Estimates, from a fitted model

For each compound: ML-estimated Young modulus [gigapascals]; ML-estimated Debye characteristic temperature [kelvin]; ML-estimated highest phonon frequency [cm⁻¹]
Gd₆FeSb₂: 75, 199, 170
Ta0.33Fe0.3825Zn0.0675Al0.22: 250, 390, 410
Ca₂FePS₆: 50, 296, 560
Ta₂CuC: 200, 298, 690
Sc₂Ti₂O₇: 260, 656, 820
Nb₂.₂Mn₀.₈: 170, 351, 290
Be0.0009B0.0141SiC1.017 [P63mc]: 420, 1093, 910
lithium tetrafluoroaluminate (LiAlF₄): 120, 602, 690
Ti₂Co₃O₂N₃ [Fm3̄m]: 260, 527, 680
SrH₂O₂: 48, 337, 3900
Sb₂Mo [I4/mmm]: 160, 301, 260
HfCO4: 210, 529, 1500
HoMn₁₀Nb₂: 180, 390, 320
Er₀.₆₆₇Yb₀.₆₆₇La₀.₅₀₀₃Lu₀.₁₆₆₇Si₂O₇: 180, 472, 1100
BaCd₃Ti₄O₁₂: 200, 471, 780
Ni₂PtPb [Fm3̄m]: 120, 220, 200
La0.8Eu0.2 [Im-3m]: 31, 135, 110
Sc₂O₂.₃S₀.₇: 200, 593, 580
Bi₂Au₄O₉: 110, 251, 650
TaN₀.₇₄₂₅C₀.₂₄₇₅: 490, 449, 650
Sr₃Co(BO)₃: 120, 400, 1200
TaNbMo: 190, 307, 270
Fe₀.₇₅₂Ru₀.₁₈₈O: 130, 414, 570
MgOIn: 80, 310, 440
Lu₅Pd₃: 65, 171, 160
Ti₄MoC₄N: 470, 850, 750
DyHfCd: 100, 213, 160
GdFe₄Ge₁₂: 170, 377, 300
Gd₂₆Ru₈Sn₉: 79, 196, 180
Sc0.3Yb1.7Si2O7: 190, 508, 1000
Gd₃Si₂: 110, 271, 280
Ti2N2O: 240, 628, 770